Estimates, from a fitted model

# ML-estimated static dielectric constant; ML-estimated shear modulus G [GPa]; ML-estimated band gap [eV]; ML-estimated thermal conductivity κ [W/(m K)]; ML-estimated enthalpy of formation [eV/atom]
KLuH₂C₈S₁₃ | 6.6 6.6 2.7 1.81 -0.16
Na₂Ni₀.₄₇Pt₀.₅₃Se₂ | 12.2 14 1.1 1.06 -0.85
CuF | 7.8 14 2.6 2.26 -1.20
CeSiTaO6 | 22.6 69 3.2 2.89 -3.42
PrAsS₄ | 12.2 19 2.4 1.52 -1.06
Ba5V2P2O15 | 10.3 31 3.7 1.81 -3.08
GdAlWO₆ | 20.1 76 4.1 3.74 -3.05
K₂Li₂Y₆Ge₃O₁₇ | 11.9 52 5.6 2.61 -3.04